Estimates for ideal, clean interfaces

| formula | theory | remark | work of separation [J/m²] |
|---|---|---|---|
| film of La(111) on antifluorite-type Li2O(111) | surrogate r2SCAN+rVV10 | this method failed a lab check: a work of adhesion's change between two substrates | 0.57 |